{"formula": "TlSr2SmCu2O7", "sg": "Cm", "xc": "ML-r²SCAN shifted to the HSE06 gap", "direct-transition absorption coefficient α(589 nm) [per μm]": 0}
{"formula": "Os (0001)/NaCl (110) interface", "xc": "ML-r²SCAN+rVV10", "remark": "this method failed a lab check", "work of adhesion (limited to the metal's work of cohesion) [J/m^2]": 0.6}
{"formula": "RbNaZrO3", "sg": "C2/c", "xc": "ML-DFT (r2SCAN)", "hole Fröhlich parameter αh": 7}
{"formula": "YDyV2O8", "sg": "I-4m2", "xc": "ML-r²SCAN shifted to the HSE06 gap", "refractive index at 589 nm (E ⊥ c)": 2.0}
{"formula": "AgNbS2F", "sg": "P4/mmm", "xc": "ML-DFT (r2SCAN)", "density ρ [g cm⁻³]": 5.1}
{"formula": "NiGa2TiO6", "sg": "R3", "xc": "ML-r²SCAN+U", "spin-wave bandwidth [meV]": 1.5}
{"formula": "Na3VO3S", "sg": "R3c", "case": "at 300 K", "xc": "ML-DFT (r2SCAN)", "median phonon lifetime (heat-carrying modes) [ps]": 2.7}
{"formula": "Zr8As2C3Sb3", "sg": "P-3m1", "xc": "ML-DFT (r2SCAN)", "stiffness coefficient c11 [GPa]": 204}